# Properties predicted by machine learning for materials that may not exist

Calculations on the (10-10) surface of Ta2Pd3Sn (space group P63/mmc) with ML-r²SCAN yield a surface energy of 1.67 J/m². With an ML model of a dielectric-dependent hybrid + SOC, we obtain for the NaNbO3/K0.5Na0.5Ta0.25Nb0.75O3 heterojunction, (001) orientation, at the in-plane lattice constant of NdGaO3 (remark: this method failed a lab check) a hole barrier from the first layer into the second of -0.10 eV. Calculations on the PbTi2O6(131) surface (space group No. 12) with an ML model of the study of adsorption in HSE06+D4 (starting from r2SCAN's structures) yield an adsorption energy of OH by HSE06+D4 of 1.21 eV. Calculations on Zn8RhFe2 (space group No. 12) with ML-r²SCAN yield a plasma frequency of 3.72 eV. Calculations on ScV2O4 (space group No. 160) with ML-r²SCAN yield an estimated band gap of 0.00 eV. With ML-r²SCAN, we obtain for the Rh6NiGe(110) surface (space group No. 225) a surface energy of 2.17 J/m². Calculations on the CsZnSiPN4(121) surface (space group No. 82) with ML-r²SCAN yield a surface energy of 1.25 J/m². With ML-r2SCAN+U, we obtain for Bi and Mn on each other's sites in BiMnPO5 (space group P-1) (charge: 0) an energy to exchange two nearby atoms of 1.18 eV. Calculations on the (001) surface of NaMg2InTe4 (space group I-42m) with ML-r2SCAN+rVV10 yield a surface energy of 0.50 J/m². Calculations on the (010) surface of Ca2Ga12Co3Ir14 (space group P1) with ML-r²SCAN yield a surface energy of 1.63 J/m². Calculations on Mg2Cr3MoTe8 (space group R-3m) with ML-HSE06 yield an estimated band gap of 0.15 eV. With ML-r²SCAN, we obtain for MnGeS3 (space group No. 14) an electronic permittivity by r2SCAN of 5.47. With ML-r2SCAN+rVV10, we obtain for Ti3AlC2(0001) deposited on Ca2PI(0001) (remark: this method failed a lab check) a work of separation of 0.98 J/m². With ML-HSE06, we obtain for KRbMoO4 (space group No. 1) an estimated band gap of 6.06 eV. Calculations on Cr7In24CoF48 (space group No. 11) with ML-r2SCAN+U yield an estimated band gap of 0.41 eV. With ML-r2SCAN+rVV10, we obtain for Tl(0001) on La-ended La2SiO5(010) (X1 oxyorthosilicate structure) (remark: this method failed a lab check) a work of separation of 0.51 J/m².